trigonal La3CoTl2O9 (P-3m1, #164); ML-r2SCAN+U shifted to the HSE06 gap; onset of direct absorption at 1 per μm 3.0 eV
orthorhombic Ba3IrZn2 (Pnma, #62); ML-r2SCAN; magnetisation 0.02 T